Rough figures, taken from calculations and perturbed at random

Within approximate HSE, Fe migration by the interstitial mechanism in Si3N4 in P63/m (β-phase, charge +1, unpaired electrons: 3) is found to have a migration barrier Em in the [0 0 1] direction of 1.24 eV.
Migration of the Mg interstitial in tetragonal TiO2 in P42/mnm (rutile, q=+2) was studied in approximate HSE, where its migration barrier Em in the [0 0 1] direction equals 0.11 eV.